| Formula | Space group | Functional | Magnetic moment [μB per atom] |
|---|---|---|---|
| ZrNbN3 | P2/m, No. 10 | ML-DFT-r2SCAN | 0.00 |